Estimates, from a fitted model

For each compound: ML-estimated band gap [electron-volts]; ML-estimated static dielectric constant; ML-estimated mean atomic volume [Å^3]; ML-estimated thermal conductivity [W/(m K)]
Pt0.98Rh0.02O, 0.99 13.7 12.29 17.7
Cd1 Pb2 S6 Yb2, 1.67 26.1 24.2 1.08
In1.92Ga0.08Te3, 1.05 15.2 35.2 0.81
Pb0.94Sr0.06Cl2, 4.31 34.1 26.3 0.57
Cl1 K3 Mo1 O4, 4.65 6.0 20.6 1.43
La3.6Rh0.4Y11S22, 2.06 17.8 23.1 1.37
I-42d BAgSe2, 2.81 9.2 18.97 1.03
Hf1 Na2 S3, 3.09 15.7 20.9 1.95
Cd2.8Zn0.2P2, 0.78 20.2 22.9 2.11
Li0.06Ag1.94GeS3, 2.02 10.0 22.1 0.269
NiW0.3Mo0.7O4, 1.97 12.7 10.98 3.12
Mn5 O30 Zr13, 3.44 17.4 12.40 3.57
TlDyS1.96Se0.04, 1.99 24.6 25.9 1.11
Mg2AgAlS4, 3.52 7.0 21.8 1.39
Ag1 Bi1 H6 K2, 1.84 12.2 16.95 1.21
Mg1 O5 Zr2, 5.41 13.7 12.48 6.1